Values estimated by a neural network for known or invented materials (not simulated directly).

| crystal | space group | case | method | remark | result |
|---|---|---|---|---|---|
| Ag2MgSnTe4 | #121 | Al_Mg center | ML-HSE06 | further charges may be stable | charge-state transition level (+/0) referenced to the VBM 0.9 eV |
| Zr2Ti2Co2MoW3 | #107 | - | ML-r2SCAN | - | predicted bandgap 0.0 eV |